Values estimated by a neural network (not first-principles results).

We ran ML-r²SCAN on the (110) face of CuSb2Sc3Zn6 (space group F-43m) and found that its work function φ is 4.05 eV. When the (02-21) surface of Ca3Th3Mg32Al30Ge2 (space group R3c) is calculated with ML-r²SCAN, the work function φ is 3.76 eV. We ran ML-r²SCAN on the (010) face of AlFe3Ge3ReW (space group C2/m) and found that its work function φ is 4.64 eV. We ran ML-r²SCAN on the (201) face of Mn2NbW (space group Cmcm) and found that its work function φ is 4.24 eV.